Machine-learning estimates, not calculations

{"formula": "AgScSe₂ (101̄0) [P3̄m1] with a KLaO₂ (0001) [R3̄m] overlayer", "xc": "ML-estimated r²SCAN+rVV10", "separation work [J/m2]": 0.37}
{"formula": "CaMg₂Bi₂ (0001) [P3̄m1] with a KNdTe₂ (0001) [R3̄m] overlayer", "xc": "ML-estimated r²SCAN+rVV10", "separation work [J/m2]": 0.44}
{"formula": "BaMg₂Sb₂ (0001) [P3̄m1] with a MoO₂ (101) [P4₂/mnm] overlayer", "xc": "ML-estimated r²SCAN+rVV10", "remark": "this method failed a lab check: work of separation", "separation work [J/m2]": 1.37}
{"formula": "HfO₂ (111̄) [P2₁/c] with a V₂C (111) [Pbcn] overlayer", "xc": "ML-estimated r²SCAN+rVV10", "remark": "this method failed a lab check: work of separation", "separation work [J/m2]": 2.77}
{"formula": "SrSe (100) [Fm3̄m] with a Ga (100) [Cmce] overlayer", "xc": "ML-estimated r²SCAN+rVV10", "remark": "this method failed a lab check: work of separation", "separation work [J/m2]": 0.61}
{"formula": "P6/mmm VB2(10-12) on Fm-3m Co(111)", "xc": "ML-estimated r²SCAN+rVV10", "separation work [J/m2]": 4.22}
{"formula": "HfH₂ (112) [I4/mmm] with a NdZn (100) [Pm3̄m] overlayer", "xc": "ML-estimated r²SCAN+rVV10", "separation work [J/m2]": 2.25}
{"formula": "Mo (111) [Im3̄m] with a PdSb₂ (111) [Pa3̄] overlayer", "xc": "ML-estimated r²SCAN+rVV10", "separation work [J/m2]": 4.05}
{"formula": "ScNi₂ (111) [Fd3̄m] with a CoSi₂ (111) [Fm3̄m] overlayer", "xc": "ML-estimated r²SCAN+rVV10", "separation work [J/m2]": 3.97}
{"formula": "Ge₂As₂Te₅ (0001) [P3̄m1] with a Rh (100) [Fm3̄m] overlayer", "xc": "ML-estimated r²SCAN+rVV10", "remark": "this method failed a lab check: work of separation", "separation work [J/m2]": 2.25}
{"formula": "CuBS₂ (101) [I4̄2d] with a TaS₂ (0001) [P6₃/mmc] overlayer", "xc": "ML-estimated r²SCAN+rVV10", "remark": "this method failed a lab check: work of separation", "separation work [J/m2]": 0.7}
{"formula": "interface between NiAl (110) and B-type pentoxide-type Ta₂O₅ (111)", "xc": "ML-estimated r²SCAN+rVV10", "remark": "this method failed a lab check: a work of adhesion's change between two substrates", "ideal work of separation (W_sep) [J/m2]": 1.03}
{"formula": "BaNiO₃ (101̄0) [P6₃/mmc] with a Mg (101̄1) [P6₃/mmc] overlayer", "xc": "ML-estimated r²SCAN+rVV10", "remark": "this method failed a lab check: work of separation", "separation work [J/m2]": 2.47}
{"formula": "Fm-3m LaS(100) on P63/mmc YCuO2(11-22)", "xc": "ML-estimated r²SCAN+rVV10", "remark": "this method failed a lab check: work of separation", "separation work [J/m2]": 1.29}
{"formula": "Cu₂S (101) [P4₃2₁2] with a ScPt₃ (100) [Pm3̄m] overlayer", "xc": "ML-estimated r²SCAN+rVV10", "remark": "this method failed a lab check: work of separation", "separation work [J/m2]": 2.29}
{"formula": "Pm-3m VTc(111) on R-3m Bi2Se3(0001)", "xc": "ML-estimated r²SCAN+rVV10", "remark": "this method failed a lab check: work of separation", "separation work [J/m2]": 2.2}
{"formula": "P-31m Ta2N(10-10) on Pnma NiGe(011)", "xc": "ML-estimated r²SCAN+rVV10", "separation work [J/m2]": 2.89}
{"formula": "Si₃N₄ (101̄0) [P31c] with a Fe (110) [Im3̄m] overlayer", "xc": "ML-estimated r²SCAN+rVV10", "remark": "this method failed a lab check: work of separation", "separation work [J/m2]": 2.8}
{"formula": "Nb(110) on In2O3(11−20) (corundum structure)", "xc": "ML-estimated r²SCAN+rVV10", "remark": "this method failed a lab check: a work of adhesion's change between two substrates", "ideal work of separation (W_sep) [J/m2]": 3.6}
{"formula": "CuAu(101) on Y2SiO5(001) (X2 oxyorthosilicate structure)", "xc": "ML-estimated r²SCAN+rVV10", "remark": "this method failed a lab check: a work of adhesion's change between two substrates", "ideal work of separation (W_sep) [J/m2]": 0.88}
{"formula": "CaO (100) [Fm3̄m] with a Zr₂InN (0001) [P6₃/mmc] overlayer", "xc": "ML-estimated r²SCAN+rVV10", "remark": "this method failed a lab check: work of separation", "separation work [J/m2]": 0.86}
{"formula": "Mo₂C (101) [Pbcn] with an Y₂C (0001) [R3̄m] overlayer", "xc": "ML-estimated r²SCAN+rVV10", "separation work [J/m2]": 3.23}
{"formula": "K₃OI (100) [Pm3̄m] with a NbTe₂ (101̄) [C2/m] overlayer", "xc": "ML-estimated r²SCAN+rVV10", "remark": "this method failed a lab check: work of separation", "separation work [J/m2]": 0.71}
{"formula": "ZnO (0001)B [P6₃mc] with a Co (111) [Fm3̄m] overlayer", "xc": "ML-estimated r²SCAN+rVV10", "remark": "this method failed a lab check: work of separation", "separation work [J/m2]": 2.09}
{"formula": "MgF₂ (110) [P4₂/mnm] with an YP (100) [Fm3̄m] overlayer", "xc": "ML-estimated r²SCAN+rVV10", "remark": "this method failed a lab check: work of separation", "separation work [J/m2]": 0.52}
{"formula": "Dy (101̄1) [P6₃/mmc] with a TaC (100) [Fm3̄m] overlayer", "xc": "ML-estimated r²SCAN+rVV10", "separation work [J/m2]": 2.76}
{"formula": "Ag₂GeS₃ (100) [Cmc2₁] with a Zn (0001) [P6₃/mmc] overlayer", "xc": "ML-estimated r²SCAN+rVV10", "remark": "this method failed a lab check: work of separation", "separation work [J/m2]": 0.7}
{"formula": "SrNb₂O₆ (010) [P2₁/c] with an Al (110) [Fm3̄m] overlayer", "xc": "ML-estimated r²SCAN+rVV10", "remark": "this method failed a lab check: work of separation", "separation work [J/m2]": 1.36}
{"formula": "Zn(0001) on NiSi2(110) (fluorite structure)", "xc": "ML-estimated r²SCAN+rVV10", "remark": "this method has passed no lab check, and failed one on pairs that react", "ideal work of separation (W_sep) [J/m2]": 1.7}
{"formula": "Sr₄As₂O (001) [I4/mmm] with a MgV₂O₆ (001) [C2/m] overlayer", "xc": "ML-estimated r²SCAN+rVV10", "separation work [J/m2]": 1.76}
{"formula": "Sb₂Se₃ (100) [Pnma] with a PtSb (101̄0) [P6₃/mmc] overlayer", "xc": "ML-estimated r²SCAN+rVV10", "remark": "this method failed a lab check: work of separation", "separation work [J/m2]": 0.31}
{"formula": "ScPd₃ (111) [Pm3̄m] with a CuAu₃ (111) [Pm3̄m] overlayer", "xc": "ML-estimated r²SCAN+rVV10", "separation work [J/m2]": 3.28}